Machine-learning estimates, not calculations

- Ni3Sn4 (001)/RuO2 (110): ML-r2SCAN+rVV10 work of separation 1.9 J/m²
- Au (110)/Nb3B4 (001): ML-r2SCAN+rVV10 work of separation 3.5 J/m²
- Pmmn RuB2(110) on P63/mmc Ru(10-10): ML-r2SCAN+rVV10 work of separation 4.5 J/m²
- Gd2BiO2 (101)/BiO2 (100): ML-r2SCAN+rVV10 (remark: this method failed a lab check: work of separation) work of separation 2.8 J/m²
- CuPd (110) on top of antifluorite-structured Li2O (111): ML-r2SCAN+rVV10 (remark: this method failed a lab check: a work of adhesion's change between two substrates) work of separation 0.9 J/m²
- Ti2GaN (0001)/Sr2SnS4 (100): ML-r2SCAN+rVV10 (remark: this method failed a lab check: work of separation) work of separation 2.8 J/m²
- TlInTe2 (110)/AgAlSe2 (110): ML-r2SCAN+rVV10 work of separation 0.8 J/m²
- Pm-3m YbIn(110) on Fd-3m LiGa(111): ML-r2SCAN+rVV10 work of separation 1.2 J/m²